Machine-learning estimates, not calculations

{"formula": "cubic AgBr(100)/cubic BaZrO3(110) junction", "xc": "ML-predicted r²SCAN+rVV10", "separation work [J m⁻²]": 0.67}
{"formula": "γ′-Cu3Al(001)/α-Ta(100) junction", "xc": "ML-predicted r²SCAN+rVV10", "separation work [J m⁻²]": 3.6}
{"formula": "monoclinic GdNbO4(110)/rutile CoF2(100) junction", "xc": "ML-predicted r²SCAN+rVV10", "separation work [J m⁻²]": 1.29}
{"formula": "orthorhombic Ag2GeO3(011)/orthorhombic Na2PtO2(011) junction", "xc": "ML-predicted r²SCAN+rVV10", "separation work [J m⁻²]": 1.31}
{"formula": "hcp Lu(10-11)/cubic RuAl(111) junction", "xc": "ML-predicted r²SCAN+rVV10", "separation work [J m⁻²]": 4.74}
{"formula": "cubic CoGa(110)/hexagonal Zr5Al3C(10-10) junction", "xc": "ML-predicted r²SCAN+rVV10", "separation work [J m⁻²]": 3.49}
{"formula": "tetragonal MoSi2(110)/bcc Nb(100) junction", "xc": "ML-predicted r²SCAN+rVV10", "separation work [J m⁻²]": 4.14}
{"formula": "hcp Lu(10-10)/B2 YAg(111) junction", "xc": "ML-predicted r²SCAN+rVV10", "separation work [J m⁻²]": 2.34}
{"formula": "C15 YRh2(100)/trigonal CaI2(0001) junction", "xc": "ML-predicted r²SCAN+rVV10", "remark": "this method failed a lab check: work of separation", "separation work [J m⁻²]": 0.55}
{"formula": "cubic NiAl(110)/cubic Li2AgSb(110) junction", "xc": "ML-predicted r²SCAN+rVV10", "remark": "this method failed a lab check: work of separation", "separation work [J m⁻²]": 1.66}
{"formula": "fcc Cu(100)/monoclinic Lu2WO6(001) junction", "xc": "ML-predicted r²SCAN+rVV10", "remark": "this method failed a lab check: work of separation", "separation work [J m⁻²]": 1.25}
{"formula": "P63/mcm Ti5Si3(10-10) on Fm-3m PbSe(100)", "xc": "ML-predicted r²SCAN+rVV10", "remark": "this method failed a lab check: work of separation", "separation work [J m⁻²]": 2.37}
{"formula": "perovskite Ti3AlN(110)/orthorhombic Cu3Ge(100) junction", "xc": "ML-predicted r²SCAN+rVV10", "separation work [J m⁻²]": 3.69}
{"formula": "cubic NiMnSb(111)/orthorhombic Y3Ge5(010) junction", "xc": "ML-predicted r²SCAN+rVV10", "separation work [J m⁻²]": 2.19}
{"formula": "Fm-3m NdSb(100) on P63mc CdSe(10-10)", "xc": "ML-predicted r²SCAN+rVV10", "remark": "this method failed a lab check: work of separation", "separation work [J m⁻²]": 0.6}
{"formula": "trigonal Ho2O2Se(0001)/orthorhombic Ta3N5(110) junction", "xc": "ML-predicted r²SCAN+rVV10", "separation work [J m⁻²]": 1.4}
{"formula": "orthorhombic ZrGe2(010)/cubic Nb3Ge(110) junction", "xc": "ML-predicted r²SCAN+rVV10", "separation work [J m⁻²]": 3.99}
{"formula": "P-62m Pd2Si(10-10) on Fm-3m RbCl(110)", "xc": "ML-predicted r²SCAN+rVV10", "remark": "this method failed a lab check: work of separation", "separation work [J m⁻²]": 0.57}
{"formula": "tetragonal Ni2B(110)/cubic NiAl(110) junction", "xc": "ML-predicted r²SCAN+rVV10", "separation work [J m⁻²]": 3.99}
{"formula": "P-3m1 Ti2O(01-11) on Cmce KO(111)", "xc": "ML-predicted r²SCAN+rVV10", "remark": "this method failed a lab check: work of separation", "separation work [J m⁻²]": 0.35}
{"formula": "L21 Co2MnAl(100)/orthorhombic HfSi2(010) junction", "xc": "ML-predicted r²SCAN+rVV10", "separation work [J m⁻²]": 4.4}
{"formula": "monoclinic MoO2(010)/hexagonal La(0001) junction", "xc": "ML-predicted r²SCAN+rVV10", "separation work [J m⁻²]": 2.92}
{"formula": "rutile IrO2(100)/cubic Li3Sb(100) junction", "xc": "ML-predicted r²SCAN+rVV10", "remark": "this method failed a lab check: work of separation", "separation work [J m⁻²]": 3.11}
{"formula": "F-43m BP(100) on Pnma PbCl2(100)", "xc": "ML-predicted r²SCAN+rVV10", "separation work [J m⁻²]": 1.02}